Surrogate-model predictions

Calculations on Pnma CoB(001) on P63/mmc Ru(10-10) with ML-predicted r²SCAN+rVV10 yield a work of separation per unit area of 5.1 J/m2.

With ML-predicted r²SCAN+rVV10, we obtain for a hexagonal Nb3S4 (10-10)/orthorhombic SrSn (111) stack a work of separation per unit area of 1.2 J/m2.

With ML-predicted r²SCAN+rVV10, we obtain for a trigonal CaI2 (0001)/trigonal Se (10-10) stack a work of separation per unit area of 0.2 J/m2.

Calculations on Fm-3m InTe(100) on Cmcm ZrSi(111) with ML-predicted r²SCAN+rVV10 yield a work of separation per unit area of 1.1 J/m2.

With ML-predicted r²SCAN+rVV10, we obtain for a delafossite PtCoO2 (11-20)/tetragonal FePd (001) stack a work of separation per unit area of 3.9 J/m2.

Calculations on a hexagonal Sr (10-11)/monoclinic La2Si2O7 (001) stack with ML-predicted r²SCAN+rVV10 (remark: this method failed a lab check: work of separation) yield a work of separation per unit area of 1.1 J/m2.

With ML-predicted r²SCAN+rVV10, we obtain for a hexagonal Ru (10-11)/cubic antiperovskite Ca3PN (110) stack (remark: this method failed a lab check: work of separation) a work of separation per unit area of 1.4 J/m2.

With ML-predicted r²SCAN+rVV10, we obtain for P6/mmm YSi2(11-20) on Im-3m Li(110) a work of separation per unit area of 1.5 J/m2.

Calculations on a hexagonal LiPd (10-10)/monoclinic TaON (100) stack with ML-predicted r²SCAN+rVV10 (remark: this method failed a lab check: work of separation) yield a work of separation per unit area of 1.6 J/m2.

With ML-predicted r²SCAN+rVV10, we obtain for P4/nmm Ta2Se(001) on Fm-3m Au(100) a work of separation per unit area of 0.9 J/m2.

Calculations on a rhombohedral Bi3Se4 (0001)/anti-ThCr2Si2-type Gd2BiO2 (103) stack with ML-predicted r²SCAN+rVV10 yield a work of separation per unit area of 0.9 J/m2.

Calculations on a rhombohedral RhF3 (01-12)/cubic Rb2PbCl6 (100) stack with ML-predicted r²SCAN+rVV10 yield a work of separation per unit area of 0.7 J/m2.